Estimated by a model fitted to DFT

Crystal	Theory	Remark	Work of separation [J/m²]
Immm RbO(001) on Fm-3m K2Te(110)	ML-estimated r2SCAN+rVV10	-	0.23
R-3 La4Ti3O12(10-14) on P2/c GdTaO4(001)	ML-estimated r2SCAN+rVV10	-	1.56
I4/m Nb5Se4(110) on Fm-3m Cu(100)	ML-estimated r2SCAN+rVV10	-	1.59
TaB2 (10-11)/CsGeI3 (11-20) interface	ML-estimated r2SCAN+rVV10	this method failed a lab check: work of separation	0.43
Pnnm NiSb2(010) on Fd-3m YPt2(100)	ML-estimated r2SCAN+rVV10	-	2.36
HfTe2 (0001)/LaInO3 (110) interface	ML-estimated r2SCAN+rVV10	this method failed a lab check: work of separation	0.37
Fm-3m Rb2Se(110) on Ia-3 La2O3(110)	ML-estimated r2SCAN+rVV10	-	0.76
CoGa (111)/Ti2InN (0001) interface	ML-estimated r2SCAN+rVV10	-	4.97
Cr3C2 (001)/Ge (100) interface	ML-estimated r2SCAN+rVV10	this method failed a lab check: work of separation	2.76
wurtzite CuI (11-20)/ErAuSn (110) interface	ML-estimated r2SCAN+rVV10	-	1.07
TaSi2 (10-10)/CuAlSe2 (110) interface	ML-estimated r2SCAN+rVV10	this method failed a lab check: work of separation	1.4
Tl(0001) on LaOCl(001) (matlockite structure)	ML-estimated r2SCAN+rVV10	this method failed a lab check: a work of adhesion's change between two substrates	0.34
Ti (0001) bonded to wurtzite-structured GaN (11−20)	ML-estimated r2SCAN+rVV10	this method failed its lab check	3.58
Cmcm ZrSi(001) on P63/mmc Pt2B(0001)	ML-estimated r2SCAN+rVV10	-	3.75
SrZn2As2 (10-11)/SiO2 (100) (P41212) interface	ML-estimated r2SCAN+rVV10	-	1.74
Co2FeSi (100)/GaAs (110) interface	ML-estimated r2SCAN+rVV10	this method failed a lab check: work of separation	2.11
NbGe2 (10-10)/TaS2 (0001) interface	ML-estimated r2SCAN+rVV10	-	1.63
Nb3S4 (11-20)/TaAs (001) interface	ML-estimated r2SCAN+rVV10	-	2.46
CuAu (101) bonded to N-ended antiperovskite-structured Ti3AlN (001)	ML-estimated r2SCAN+rVV10	this method has passed no lab check, and failed one on pairs that react	2.47
MnAs (10-10)/Ni2Si (101) interface	ML-estimated r2SCAN+rVV10	-	2.41
HgIn (11-20)/Mg (0001) interface	ML-estimated r2SCAN+rVV10	-	1.25
NbIr3 (110)/ZrS (001) interface	ML-estimated r2SCAN+rVV10	-	2.61
Sn (100)/LaTaO4 (100) interface	ML-estimated r2SCAN+rVV10	this method failed a lab check: work of separation	0.5
I4/mmm MoSi2(001) on P63mc GaN(10-10)	ML-estimated r2SCAN+rVV10	this method failed a lab check: work of separation	2.79
TaO2 (100)/In (101) interface	ML-estimated r2SCAN+rVV10	-	0.38
Ti3InN (100)/Ag (110) interface	ML-estimated r2SCAN+rVV10	-	2.24
V3B4 (001)/VN (100) interface	ML-estimated r2SCAN+rVV10	-	5.99
F-43m ZnS(110) on C2/m Ga4GeO8(20-1)	ML-estimated r2SCAN+rVV10	-	0.31
PdHg (101)/BaAg2 (112) interface	ML-estimated r2SCAN+rVV10	-	1.69
TiN (001) bonded to B-ended aluminium diboride-structured ZrB2 (0001)	ML-estimated r2SCAN+rVV10	this method has passed no lab check, and failed one on pairs that react	2.79
HfB12 (110)/Na (110) interface	ML-estimated r2SCAN+rVV10	-	1.93
Ni (110)/CaMoO4 (112) interface	ML-estimated r2SCAN+rVV10	this method failed a lab check: work of separation	1.29